Rough figures, taken from calculations and perturbed at random

Task: estimate the approximate HSE06 result for Li occupying one Ga site directly beside C on the N sublattice in wurtzite GaN (remark: C_N–Li_Ga(+3) can rearrange into a lower defect; C_N–Li_Ga can rearrange into a lower defect).
Answer: ε(+3/+1) measured down from the conduction band edge 2.02 eV

Task: estimate the approximate HSE06 result for P on Si's site next to a vacancy of Si in beta-SiC (remark: P_Si–v_Si can rearrange into a lower defect; v_Si can rearrange into a lower defect).
Answer: binding energy of the 0 complex 0.63 eV

Task: estimate the approximate HSE06 result for La on Hf's site next to Zr on Hf's site in polar orthorhombic HfO2 (remark: the host may rearrange around La_Hf–Zr_Hf(+1)).
Answer: position of the +1/0 level above the VBM 1.2 eV

Q: What does approximate HSE06 give for nitrogen in place of one sulfur atom beside nitrogen at a sulfur site in 2H-WS2 (remark: N_S–N_S(-2) has its parts in two layers)?
A: The binding energy (positive if they attract) (Fermi level at mid-gap) is -0.06 eV.

Task: estimate the approximate r2SCAN result for Zr atom at an interstitial site in the +4 charge state in InP (space group F-43m) (zinc-blende).
Answer: diffusion barrier (in all three dimensions) 2.39 eV

Task: estimate the approximate HSE06 result for the nearest-neighbour configuration of a single N vacancy and one H atom in an interstitial position in beta-Si3N4 (space group P63/m) (remark: the host may rearrange around v_N–H_i(0)).
Answer: 0/-2 thermodynamic level (from VBM) 3.94 eV

Task: estimate the approximate HSE06 result for the V_O-V_O pair in wurtzite ZnO.
Answer: binding energy (positive if they attract) (v_O(0) + v_O(+2) → v_O–v_O(+2)) 0.25 eV

Task: estimate the approximate r2SCAN result for vacancy-mediated Zr diffusion in Al (space group Fm-3m) (fcc, on Al's site, paired with a vacancy of Al).
Answer: migration barrier (in all three dimensions) 0.73 eV

Task: estimate the approximate r2SCAN result for La-site Fe with an adjacent La vacancy, q = -3 in La2O3 (hexagonal, unpaired electrons: 5).
Answer: migration enthalpy (within the (0 0 1) plane) 2.01 eV

Task: estimate the approximate HSE06 result for a vacancy on the Ge sublattice directly beside an extra F atom between lattice sites in SiGe, ordered as zinc blende (the real alloy is random) (remark: v_Ge–F_i(+1) can rearrange into a lower defect; v_Ge–F_i can rearrange into a lower defect; v_Ge(0) can rearrange into a lower defect; F_i(+1) can rearrange into a lower defect; F_i can rearrange into a lower defect).
Answer: fixed-charge binding energy for v_Ge(0) + F_i(+1) → v_Ge–F_i(+1) 2.11 eV

Task: estimate the approximate HSE06 result for P substituting for Si paired with P occupying one Si site at nearest-neighbour distance in silicon.
Answer: binding energy (positive if they attract) (P_Si(+1) + P_Si(+1) + 2 e⁻ → P_Si–P_Si(0)) 0.73 eV

Task: estimate the approximate HSE06 result for the -2 state of vacancy-mediated Sn_Al (V_Al partner) in zinc-blende AlAs.
Answer: migration enthalpy (in all three dimensions) 1.68 eV

Task: estimate the approximate HSE06 result for one P atom in place of a host Ge atom with a single P atom replacing Ge as its nearest neighbour in alpha-quartz GeO2 (remark: the host may rearrange around P_Ge–P_Ge(0)).
Answer: transition level above valence band (+2/0) 4.02 eV

Q: What does approximate HSE06 give for the Mg_In-W_In pair in bixbyite In2O3?
A: The binding energy for all-neutral constituents is 2.96 eV.

Q: What does approximate HSE06 give for the first-neighbour pair formed by Nb at a site normally held by Zr and Si on the Zr sublattice in m-ZrO2 (remark: some electrons of Nb_Zr–Si_Zr(-2) may be the host's own)?
A: The ε(-2/-3) − E_V is 5.14 eV.

Q: What does approximate HSE06 give for the Ga_Mg-H_i complex in rock-salt MgO?
A: The binding energy with the Fermi level at the valence band's top is -0.2 eV.

Task: estimate the approximate HSE06 result for the 1NN complex of a single Cl atom replacing O with one C atom in place of a host O atom in α-Al2O3 (remark: C_O–Cl_O(+4) may not be converged; the host may rearrange around C_O–Cl_O(+4)).
Answer: defect-pair binding energy for C_O(+3) + Cl_O(+1) → C_O–Cl_O(+4) -0.49 eV

Task: estimate the approximate HSE06 result for the In_Ge-O_i pair in germanium.
Answer: binding energy of the neutral pair 0.28 eV

Task: estimate the approximate r2SCAN result for Sb migration by the interstitial mechanism in SiO2 (space group P3221) (α-quartz, charge +3) (remark: The lowest form's or the saddle's largest moves, in the smaller cell and then in HSE06, add up to over 0.8 Å, so HSE06's value is less sure).
Answer: diffusion barrier (along [0 0 1]) 0.19 eV

Q: What does approximate r2SCAN give for migration of interstitial Hf in BN (space group P63/mmc) (hexagonal, charge +2, unpaired electrons: 2)?
A: The migration barrier (within the (0 0 1) plane) is 1.22 eV.

Task: estimate the approximate HSE06 result for P migration by the interstitial mechanism in GaAs (space group F-43m) (zinc-blende, charge +1).
Answer: migration barrier (in all three dimensions) 0.54 eV

Q: What does approximate HSE06 give for substitutional As on the N sublattice in wurtzite AlN (remark: As_N can rearrange into a lower defect)?
A: The +1/0 charge-state transition energy above the VBM is 1.18 eV.

Q: What does approximate r2SCAN give for Zr migration by the interstitial mechanism in InGaAs2 (space group P-4m2) (ordered zinc-blende, charge +2)?
A: The migration enthalpy (within the (0 0 1) plane) is 0.76 eV.

Task: estimate the approximate HSE06 result for the Si_Y substitutional defect directly beside the H_i defect in bixbyite Y2O3.
Answer: binding energy with pair and constituents neutral 3.14 eV

Q: What does approximate HSE06 give for a complex of a La atom occupying a Hf site and a N_O substitution in HfSiO4 (space group I41/amd) (remark: La_Hf–N_O(+1) has rearranged away from the named sites; the host may rearrange around La_Hf–N_O(+1); the host may rearrange around La_Hf–N_O(+3))?
A: The transition level above valence band (+3/+1) is 0.96 eV.

Q: What does approximate HSE06 give for Ag on interstitial sites in the +1 charge state in tetragonal SrTiO3?
A: The kinetic barrier to long-range diffusion (in all three dimensions) is 1.72 eV.

Q: What does approximate r2SCAN give for Co_i with charge +3 in SnO2 (space group P42/mnm) (rutile) (remark: At the highest saddle the closed shell isn't the lowest electronic state; If the spin changes on the way, to 2 unpaired electrons, the barrier in r2SCAN could be as low as 1.11 eV; If the spin changes on the way, to 2 unpaired electrons, the barrier in HSE06 could be as low as 0.92 eV; If the spin changes on the way, to 4 unpaired electrons, the barrier in r2SCAN in the smaller cell could be as low as 1.18 eV)?
A: The kinetic barrier to long-range diffusion (along [0 0 1]) is 2.57 eV.

Task: estimate the approximate HSE06 result for C on O's site next to Ti on Hf's site in HfZrO4 (space group Pc) (an ordered alloy) (remark: the host may rearrange around C_O–Ti_Hf(+6); C_O–Ti_Hf(+6) may not be converged; the host may rearrange around C_O(+6); C_O(+6) may not be converged).
Answer: binding energy of the pair in charge state +6 1.12 eV

Q: What does approximate HSE06 give for the Mg-on-Zn substitution as a nearest neighbour of the Sn-on-Ga substitution in crystalline InGaZnO4, with Ga and Zn ordered in rows?
A: The fixed-charge binding energy (q = +1) is 0.35 eV.

Q: What does approximate HSE06 give for substitutional F on the O sublattice beside a F atom occupying an O site in β-Ga2O3?
A: The binding energy when E_F lies at mid-gap is -0.11 eV.

Q: What does approximate HSE06 give for the Sc monovacancy in the first coordination shell of the O vacancy in bixbyite Sc2O3?
A: The fixed-charge binding energy (q = -1) is 2.56 eV.

Q: What does approximate HSE06 give for a F atom occupying a S site next to Re in place of one Mo atom in 2H-MoS2 (space group P63/mmc)?
A: The energy of the +1/0 transition below the conduction band bottom is 0.81 eV.